Nb₈Sc₇TlO₃₂ in C2, #5 by ML-r2SCANh -> heat of formation -3.22 eV atom⁻¹
MgIr2 on O-terminated diamond(110) by ML-r2SCAN with HSE06 band edges (remark: this method failed a lab check) -> n-type Schottky barrier 3.53 eV
Tl₄Te₃O₉(10-11) surface in P3₁, #144 by ML-DFT (r2SCAN) -> ionization potential 5.49 eV
amorphous Ti64Si29Nb7 oxide by ML-DFT (r2SCAN) (remark: a learned potential made the glass) -> low-frequency dielectric constant 15.8
La₂Si₇Ni₄PtRh₃(001) surface in Pm, #6 by ML-DFT (r2SCAN) -> vacuum work function 3.29 eV
CdPtO3 in P-1 by ML-HSEsol -> optical permittivity ε_opt 5.91
Y₃O₃Te in P2₁, #4, Ti-for-Y substitution (Ti_Y) by ML-r2SCAN with HSE06 band edges (remark: further charges may be stable) -> (0/+) level relative to the valence band maximum 0.36 eV
4H-SiC (0001) covered by FeB₄ by ML-DFT (r2SCAN) -> interface energy E_int 1.87 J/m^2
Mg₁₀Ca₄Sr₃P₁₂ in Cmce, #64 by ML-hybrid DFT (HSE06) -> heat of formation -1.06 eV atom⁻¹
Ca4AuSb3 in C2/c, (001) surface by ML-DFT (r2SCAN) -> ionization potential 3.67 eV
Tm8Sc12C5S15 in Cmmm by ML-DFT (r2SCAN) -> bulk modulus B0 109 GPa
Sr2Ca2Sb2S in I4/mmm by ML-DFT (r2SCAN) -> estimated bandgap 1.16 eV